- Ti3Au on amorphous Al2O3: ML-DFT (r2SCAN) (remark: a learned potential made the glass; this method failed a lab check) metal gate effective work function 3.8 eV
- Ba₄Hf₃O₁₂Ti (No. 123): ML-hybrid DFT (HSE06) (remark: without LO-TO splitting) highest Γ-point phonon frequency 804 cm⁻¹
- CoLi₂ (No. 166), (112̄3) face: ML-DFT (r2SCAN) surface energy per unit area 0.6 J/m^2
- K₂Pd₂Se₄U (No. 12): ML-r²SCAN+rVV10, quasi-harmonic to first order direction-averaged linear expansion coefficient αL(300 K) computed with the r2SCAN functional 19 ppm/°C
- monolayer BiOBr on As(0001): ML-r²SCAN+rVV10 with HSE06 band edges (remark: this method failed a lab check) Schottky barrier to the conduction band -0.1 eV
- AlN₃O₉ (No. 14): ML-r²SCAN+rVV10 ΔHf -0.8 eV per atom
- BaP₁₀ (No. 36), germanium replacing phosphorus: ML-hybrid DFT (HSE06) (remark: further charges may be stable) (1+/0) donor level above the valence band 0.6 eV
- Al₃Bi₄O₁₂Y (No. 12): ML-PBEsol+U electronic part of the relative permittivity (εel) 6.1
- In₃S₄Se₇ (No. 12), (112) face: ML-DFT (r2SCAN) oxygen adsorption energy calculated with the r²SCAN functional 1.3 eV
- H₁₀Nb (No. 12): ML-DFT (r2SCAN) ΔHf 0.0 eV per atom
- AsBi₈Ga₈In₈Sb₇ (No. 160): ML-r²SCAN+rVV10 plasma frequency 0.9 eV
- 1L-PbI₂ contacted by ZrN (100): ML-r²SCAN+rVV10 with HSE06 band edges (remark: this method failed a lab check) Schottky barrier to the conduction band 0.5 eV
- amorphous Al53Si43Y4 oxynitride with 26% N: an ML model of a learned potential mass per unit volume 2.9 g cm⁻³
- In₆TiZr₅ (No. 71): ML-DFT (r2SCAN) predicted band-gap energy 0.0 eV
- CoN₄Sc₆ (No. 139), (001) face: ML-DFT (r2SCAN) surface energy per unit area 1.3 J/m^2
- BeTe (beryllium telluride) (No. 166), (0001) face: ML-DFT (r2SCAN) *CO adsorption energy ΔE from r2SCAN -0.3 eV
- Al₃N₅Ra₃ (No. 15), at 300 K: ML-DFT (r2SCAN) isotopically pure lattice thermal conductivity 2.1 W/(m·K)
- amorphous Al0.7Ti0.3S1.65 on monolayer MoS2: ML-r²SCAN with hybrid band edges (remark: a learned potential made the glass; this method failed a lab check) electron barrier from MoS₂ into Al₀.₇Ti₀.₃S₁.₆₅ 1.0 eV
- Au₃Sn (No. 38): ML-DFT (r2SCAN) bulk modulus B 106 GPa
- Ga₀.₀₆₂₅Al₀.₉₃₇₅As/Al₀.₁₈₇₅In₀.₈₁₂₅As heterojunction grown on InP(001): ML-HSE06 + SOC (remark: this method failed a lab check) hole barrier from Al₀.₉₃₇₅Ga₀.₀₆₂₅As into In₀.₈₁₂₅Al₀.₁₈₇₅As -0.3 eV
- AlFeLiNb (No. 216): ML-DFT (r2SCAN) shear modulus G 78 GPa
- CuMnPt₃ (No. 63): ML-DFT (r2SCAN) ΔHf -0.4 eV per atom
- Cs₂O₇SrV₂ (No. 14): ML-r²SCAN+U ΔHf -2.7 eV per atom
- BaBeCr₂ (No. 225), (110) face: ML-DFT (r2SCAN) surface energy per unit area 0.5 J/m^2